* film of Cd (0001) on NaCl (001): ML-r²SCAN+rVV10 with HSE06 band edges barrier height ΦBn 2.77 eV
* amorphous Sb10Ga3Si8Se79: an ML model of a learned potential ρ_mass 4.23 g/cm³
* rhombohedral CdCN2 (01-12) on a trigonal Sm2O2Se (01-11) substrate: ML-r²SCAN+rVV10 (remark: this method failed a lab check) separation work 0.75 J m⁻²
* CaZn3V4O12 [P-1]: ML-r²SCAN+U (remark: without LO-TO splitting) highest optical phonon frequency at Γ 753 1/cm
* monolayer Bi2Te3 on NiAl(110): ML-r²SCAN+rVV10 rigid work of separation 1.00 J m⁻²
* LaHfNbO5 [R-3m, #166]: ML-r2SCAN meta-GGA shear elastic modulus 75 GPa
* Fm-3m ScSe(100) on Fm-3m MgO(100): ML-r²SCAN+rVV10 (remark: this method failed a lab check) separation work 0.39 J m⁻²
* Pd6Au3Te [P21/m, #11]: ML-r2SCAN meta-GGA bare plasma frequency ωpl 3.47 eV
* P63mc ZnO(10-10) on P3121 GeO2(10-10): ML-r²SCAN+rVV10 with HSE06 band edges band offset VBM(ZnO) − VBM(GeO2) 1.56 eV
* Li2PbTeO6 [P1, #1]: ML-HSE06 hybrid DFT predicted band gap 2.77 eV
* P-6m2 TaN(10-10) on Pm-3m KTaO3(110): ML-r²SCAN+rVV10 with HSE06 band edges (remark: this method failed a lab check) barrier height ΦBn -0.12 eV
* Ni2Pd2Cu [I4/mmm, #139], (105) slab: ML-r2SCAN meta-GGA WF 4.82 eV
* Rb2CdGeSe2S2 [Fmm2, #42], point defect S(Se), growth conditions giving the lowest defect formation energy: ML-r²SCAN with HSE06 band edges (remark: further charges may be stable) formation energy ΔEf with the Fermi level at the center of the bandgap -0.04 eV
* film of Pt3Sn (111) on Nb2C (0001): ML-r²SCAN+rVV10 (remark: this method failed a lab check) ideal work of separation (W_sep) 4.87 J m⁻²
* ZrAl3/Ge (001) Schottky contact: ML-r2SCAN meta-GGA areal energy density of the interface 0.96 J m⁻²
* CsSmSiS4 [P212121, #19], T = 300 K: ML-r²SCAN+rVV10 κ_lat without phonon-isotope scattering 0.95 W m-1 K-1
* film of Zr (0001) on MoSi2 (101): ML-r²SCAN+rVV10 (remark: this method failed a lab check) ideal work of separation (W_sep) 4.26 J m⁻²
* C9H9Ni3O5 [P-1, #2]: ML-r²SCAN+rVV10 electron effective mass 14.4 mₑ
* a-Si0.89Sc0.11O1.694N0.168: ML-r2SCAN meta-GGA (remark: a learned potential made the glass) energy of formation per atom -2.78 eV per atom
* Ga2AlV3O12 [Cc, #9]: ML-r²SCAN+U E_form -2.41 eV per atom
* Zn3WN4 [Pnma]: ML-HSE06 hybrid DFT predicted band gap 3.66 eV
* Sc5ZrAs6 [C2/m], (100) surface: ML-r2SCAN meta-GGA WF 3.98 eV
* cubic ZnGa2O4 (110) on a tetragonal Ag2BaGeS4 (100) substrate: ML-r²SCAN+rVV10 (remark: this method failed a lab check) separation work 0.99 J m⁻²
* Cd2Hg3S5 [C2]: ML-r²SCAN, quasi-harmonic to first order αV/3 at room temperature (r2SCAN) 4.6 10⁻⁶/K